Surrogate-model predictions for known or invented materials (not simulated directly).

* Bi(0001)/Sn-terminated orthorhombic perovskite-structured SrSnO3(010) interface: ML-r2SCAN+rVV10 (remark: this method failed a lab check) interface separation energy 0.60 J m⁻²
* Pnma NiGe(011) on Fm-3m CaTe(100): ML-r2SCAN+rVV10 (remark: this method failed a lab check) work of separation per unit area 0.72 J m⁻²
* NiSi on diamond(111): ML-r2SCAN with HSE06 band edges (remark: this method failed a lab check) Schottky barrier Φn 4.52 eV
* silver tetrafluoroaurate (AgAuF4) (space group I4/mcm): ML-DFT-r2SCAN (remark: without LO-TO splitting) maximum zone-center phonon frequency (no LO-TO splitting) 546 1/cm
* film of hexagonal InN(0001)A on zircon-type ThSiO4(100): ML-r2SCAN+rVV10 with HSE06 band edges ΔEv (film relative to the substrate) 2.24 eV
* Cs2Sn2Te3 (space group I213): ML-DFT-r2SCAN incompressibility 8.7 GPa
* amorphous zirconium yttrium hafnium oxynitride (Zr0.56Y0.3Hf0.14O1.168N0.454): ML-r2SCAN+rVV10 (remark: a learned potential made the glass) per-atom formation energy -3.13 eV atom⁻¹
* tetragonal CdSnAs2(110) on rhombohedral InF3(01-12): ML-r2SCAN+rVV10 (remark: this method failed a lab check) work of separation per unit area 0.79 J m⁻²
* NbRh/6H-SiC(000-1) Schottky contact: ML-DFT-r2SCAN specific interfacial energy 0.87 J m⁻²
* a-Hf0.8Si0.2O1.45N0.36 on top of 4H-SiC: ML-r2SCAN with hybrid band edges (remark: a learned potential made the glass; this method failed a lab check) conduction band discontinuity (insulator minus the semiconductor) 0.77 eV
* LaTiAu (space group P4/nmm): ML-DFT-r2SCAN unscreened plasma frequency 3.14 eV
* CoOBr bilayer: ML-r2SCAN+rVV10 (remark: this method failed a lab check) separation energy per unit area 0.256 J m⁻²
* RbGa2Al5O2N6 (space group I-4m2), O interstitial: ML-r2SCAN with HSE06 band edges (remark: further charges may be stable) (+1/0) defect level above the top of the valence band 0.93 eV
* amorphous Se0.46Ag0.45S0.09: ML-r2SCAN+rVV10 (remark: a learned potential made the glass) Young's modulus (Y) 34.0 GPa
* KNaMoS4 (space group P21/m): ML-DFT-HSE06 electronic contribution to the dielectric constant 4.45
* TiSi/AlGaSb2(110) Schottky contact: ML-DFT-r2SCAN specific interfacial energy 1.20 J m⁻²
* La5Sn4 (space group Cmce): ML-r2SCAN, quasi-harmonic to first order average linear CTE at 300 K (r2SCAN) 11.9 ppm/K
* CaCrP2O7 (space group C2/m): ML-DFT-HSE06 electronic contribution to the dielectric constant 2.75
* trirutile ZnSb2O6(100) on spinel MgFe2O4(100): ML-r2SCAN+rVV10 (remark: this method failed a lab check) work of separation per unit area 2.88 J m⁻²
* KCOF3 (space group P21/c): ML-r2SCAN+rVV10 (remark: without LO-TO splitting) maximum zone-center phonon frequency (no LO-TO splitting) 1572 1/cm
* GaAlSeO6 (space group P42nm), (110) surface, from the bulk band edges: ML-DFT-r2SCAN valence band maximum below the vacuum level 8.44 eV
* (211) Bi3RuO surface (space group Pm-3m): ML-DFT-r2SCAN surface energy per unit area 0.30 J m⁻²
* AgVSe2 (space group P63/mmc): ML-HSE06, on the structure from r2SCAN+rVV10 HSE06 electronic dielectric constant 12.9
* FrNbBr3Cl3 (space group R3m): ML-r2SCAN+rVV10 mh* 2.05 m0
* Zn2VN3 (space group Cmc21), vanadium interstitial, in the growth that favours it most: ML-r2SCAN with HSE06 band edges (remark: further charges may be stable) defect formation energy E^f for a mid-gap Fermi level 2.11 eV
* (312) V6PtGe surface (space group Pm-3): ML-DFT-r2SCAN surface energy per unit area 2.61 J m⁻²
* H22C11Se3SN2 (space group P21): ML-r2SCAN and r2SCAN+rVV10 static εr 4.28
* Nb2Te6I bilayer: ML-r2SCAN+rVV10 (remark: this method failed a lab check) separation energy per unit area 0.309 J m⁻²
* Fe3Ge (space group P63/mmc), single Ge ↔ Fe site swap, charge: 0: ML-DFT-r2SCAN energy required to interchange two atoms on nearby lattice sites 1.37 eV
* Ag2PNF12 (space group Pmn21): ML-DFT-r2SCAN electron effective mass 1.58 m0
* Bi3(SeO6)(BO3) (space group P63), interstitial O: ML-r2SCAN with HSE06 band edges (remark: further charges may be stable) (+1/0) defect level above the top of the valence band 0.82 eV
* amorphous aluminum silicon oxynitride (Al0.54Si0.46O1.216N0.343): ML-DFT-r2SCAN (remark: a learned potential made the glass) ΔE_form -2.55 eV atom⁻¹